Q: What does ML-r²SCAN+rVV10 with HSE06 band edges give for the F<sub>S</sub> defect in SiSeS (Cmmm, #65) (remark: further charges may be stable)?
A: The (1+/0) thermodynamic transition level above the valence band edge is 1.1 eV.

Task: estimate the ML-r2SCAN result for an AuCu/GaP(110) stack.
Answer: areal energy density of the interface 0.9 J/m2

Q: What does ML-r²SCAN+rVV10 give for Zr<sub>15</sub>Cu<sub>3</sub>NiS<sub>11</sub> (Pmm2, #25)?
A: The estimated band-gap energy is 0.0 eV.

Task: estimate the ML-r2SCAN result for MnPdZn<sub>2</sub> (I4/mmm, #139).
Answer: estimated band-gap energy 0.0 eV

Q: What does ML-r2SCAN give for a (100) slab of ZrBe (Cmmm, #65)?
A: The work function Φ is 3.5 eV.

Task: estimate the ML-r²SCAN+rVV10 result for the fcc Ac(100)/hexagonal Ti<sub>2</sub>AlC(0001) interface (remark: this method failed a lab check).
Answer: work of separation (WoS) 2.2 J/m2

Q: What does ML-r2SCAN give for MoPdPt (Pnma)?
A: The estimated band-gap energy is 0.0 eV.

Task: estimate the ML-r²SCAN+rVV10 result for a (001) slab of magnesium tetrachloroaluminate (C2/c, #15).
Answer: surface energy per unit area 0.1 J/m2